Values estimated by a neural network (not calculations)

Fr<sub>2</sub>Na<sub>2</sub>Sb<sub>3</sub>PO<sub>12</sub> [#12] was studied in ML-r²SCAN, where its electron effective mass m* equals 0.4 m_0. Within ML-r²SCAN+rVV10, FrNpTe<sub>2</sub> [#194] is found to have an electron effective mass m* of 0.4 m_0. Within ML-r²SCAN+U, Ca<sub>2</sub>V<sub>8</sub>Zn<sub>3</sub>Co<sub>3</sub>O<sub>24</sub> [#2] is found to have an electron effective mass m* of 8 m_0. Within ML-r²SCAN, Ag<sub>2</sub>HfTiO<sub>5</sub> [#139] is found to have an electron effective mass m* of 0.5 m_0. RbOsO4F [C2/m] was studied in ML-r²SCAN, where its electron effective mass m* equals 9 m_0. Within ML-r²SCAN, Sr<sub>4</sub>V<sub>4</sub>GaN<sub>3</sub>O<sub>11</sub> [#38] is found to have an electron effective mass m* of 1.8 m_0. ZnRh2SiS6 [Cm] was studied in ML-r²SCAN+rVV10, where its electron effective mass m* equals 0.8 m_0. Within ML-r²SCAN+rVV10, NbS<sub>4</sub> [#15] is found to have an electron effective mass m* of 0.9 m_0.